Machine-learning estimates, not calculations

ML-r2SCAN run on cuprite cuprous oxide [Pn-3m], Ti hopping between interstitial positions, charge state +3 finished: migration barrier = 0.69 eV
ML-estimated HSE06 run on monoclinic zirconia [P2_1/c], diffusion of O-site As via O vacancies, charge state +1 finished: migration barrier = 2.68 eV